Estimated by a model fitted to DFT

Crystal & Theory & Work of separation [J/m2] \\
\hline
hexagonal NbB$_2$(10$\bar{1}$1)/rhombohedral Sb(0001) & estimated r2SCAN+rVV10 & 0.9 \\